Estimated by a model fitted to DFT

Compound  Method  Remark  Separation work [J/m2]
P-4m2 InGaAs2(100) [zincblende (110)] on Pnma SrHfO3(010)  surrogate r²SCAN+rVV10  -  0.74
D0a Cu3Al(100)/orthorhombic SrCaSi(100) interface  surrogate r²SCAN+rVV10  this method failed a lab check: work of separation  1.4
tetragonal Y2BiO2(001)/t-HfO2(100) interface  surrogate r²SCAN+rVV10  this method failed a lab check: work of separation  1.61
tetragonal Ni2B(101)/cubic AlAs(111)A interface  surrogate r²SCAN+rVV10  this method failed a lab check: work of separation  2.26
wurtzite-stannite Cu2MgSiS4(010)/orthorhombic KO(110) interface  surrogate r²SCAN+rVV10  -  0.67
P6/mmm YCu5(0001) on P63/mcm Y5Ge3(10-10)  surrogate r²SCAN+rVV10  -  2.64
R-3m B(10-11) on C2/m Y2Si2O7(010)  surrogate r²SCAN+rVV10  -  2.29
cubic LuPd(111)/hexagonal AuSn(10-11) interface  surrogate r²SCAN+rVV10  -  2.79
I4/mmm K2MgH4(001) on I-42d MgSiAs2(001)  surrogate r²SCAN+rVV10  -  0.77
orthorhombic BiVO4(010)/orthorhombic InGaN2(010) [wurtzite (10-10)] interface  surrogate r²SCAN+rVV10  -  1.17
Im-3m Li(110) on Im-3m Cs(100)  surrogate r²SCAN+rVV10  -  0.34
body-centered cubic Ta(110)/H-phase Ti2AlN(0001) interface  surrogate r²SCAN+rVV10  -  5.18
trigonal Co2AlSi2(11-20)/matlockite-type BaHCl(001) interface  surrogate r²SCAN+rVV10  this method failed a lab check: work of separation  0.38
fcc Cu(111)/tetragonal TaO2(110) interface  surrogate r²SCAN+rVV10  -  1.5
orthorhombic Mo2C(111)/tetragonal Ti5Se4(110) interface  surrogate r²SCAN+rVV10  -  2.46
cubic Ir(100)/tetragonal LaOF(001) interface  surrogate r²SCAN+rVV10  this method failed a lab check: work of separation  1.05